ML estimates

Task: estimate the ML-r2SCAN shifted to the HSE06 gap result for AsCs3Mg2O6 (space group C2/m).
Answer: long-wavelength Δn 0.0225

Task: estimate the ML-r2SCAN shifted to the HSE06 gap result for As7Cu2 (space group C2/m).
Answer: long-wavelength Δn 0.115